orthorhombic Sr2PdO3(001) with a fcc platinum(100) overlayer by ML-r²SCAN+rVV10 (remark: this method failed a lab check) -> work of separation 1.40 J m-2
Cmcm LaRh(010) on P4/mmm K2PdCl4(111) by ML-r²SCAN+rVV10 (remark: this method failed a lab check) -> work of separation 1.49 J m-2
tetragonal BST50(100) [perovskite (110)] with a hexagonal Sc5Si3(10-10) overlayer by ML-r²SCAN+rVV10 (remark: this method failed a lab check) -> work of separation 2.43 J m-2
trigonal germanium dioxide (10-11) with a kagome CoSn(20-21) overlayer by ML-r²SCAN+rVV10 (remark: this method failed a lab check) -> work of separation 1.72 J m-2
cubic lead sulfide (100) with a cubic xenon(110) overlayer by ML-r²SCAN+rVV10 (remark: this method failed a lab check) -> work of separation 0.16 J m-2
Pnma NiSi(011) on R-3m Bi2Te2Se(0001) by ML-r²SCAN+rVV10 (remark: this method failed a lab check) -> work of separation 0.66 J m-2
perovskite gadolinium orthogallate (100) with a cubic iron(100) overlayer by ML-r²SCAN+rVV10 (remark: this method failed a lab check) -> work of separation 1.80 J m-2
orthorhombic molybdenum trioxide (100) with a cubic LaMg(110) overlayer by ML-r²SCAN+rVV10 (remark: this method failed a lab check) -> work of separation 4.28 J m-2
rhombohedral gallium oxide (01-12) with a monoclinic yttrium niobate (010) overlayer by ML-r²SCAN+rVV10 (remark: this method failed a lab check) -> work of separation 2.17 J m-2
trigonal Cs2PtC2(10-10) with a CsCl-type thorium monotelluride (110) overlayer by ML-r²SCAN+rVV10 (remark: this method failed a lab check) -> work of separation 0.38 J m-2
rhombohedral aluminum fluoride (01-12) with a tetragonal strontium peroxide (001) overlayer by ML-r²SCAN+rVV10 (remark: this method failed a lab check) -> work of separation 0.25 J m-2
hafnium disilicide (001) (Fddd) with a cubic YIr2(111) overlayer by ML-r²SCAN+rVV10 (remark: this method failed a lab check) -> work of separation 4.09 J m-2
CsCl-type NdHg(110) with a tetragonal InGaP2(100) [zincblende (110)] overlayer by ML-r²SCAN+rVV10 (remark: this method failed a lab check) -> work of separation 1.87 J m-2
columbite magnesium niobate (100) with a cubic cobalt disilicide (110) overlayer by ML-r²SCAN+rVV10 (remark: this method failed a lab check) -> work of separation 0.89 J m-2
rhombohedral gallium oxide (01-12) with a ferroelectric orthorhombic hafnium oxide (100) overlayer by ML-r²SCAN+rVV10 (remark: this method failed a lab check) -> work of separation 3.03 J m-2
P4/nmm Ta2Se(001) on Fm-3m MgO(100) by ML-r²SCAN+rVV10 (remark: this method failed a lab check) -> work of separation 0.41 J m-2
orthorhombic SrSn(010) with a cubic ruthenium aluminide (100) overlayer by ML-r²SCAN+rVV10 (remark: this method failed a lab check) -> work of separation 2.69 J m-2
cubic silicon(100) with an enargite-type copper selenophosphate (010) overlayer, fit 4 by ML-r²SCAN+rVV10 (remark: this method failed a lab check) -> work of separation 1.37 J m-2
P42/mnm SnO2(110) on P63mc CdSe(10-10) by ML-r²SCAN+rVV10 (remark: this method failed a lab check) -> work of separation 0.86 J m-2
cubic manganese(II) oxide (100) with a hexagonal Ti2InN(0001) overlayer by ML-r²SCAN+rVV10 (remark: this method failed a lab check) -> work of separation 2.72 J m-2
tetragonal niobium arsenide (001) with a tetragonal Cr5B3(001) overlayer by ML-r²SCAN+rVV10 (remark: this method failed a lab check) -> work of separation 5.53 J m-2
Fm-3m NdSb(100) on F-43m ZnSe(110) by ML-r²SCAN+rVV10 (remark: this method failed a lab check) -> work of separation 0.42 J m-2
P-6m2 LiPd(0001) on P63/mmc Ta4AlC3(0001) by ML-r²SCAN+rVV10 (remark: this method failed a lab check) -> work of separation 4.44 J m-2
cubic NiMnSb(111) with a rhombohedral lithium tantalate (11-20) overlayer, fit 2 by ML-r²SCAN+rVV10 (remark: this method failed a lab check) -> work of separation 1.55 J m-2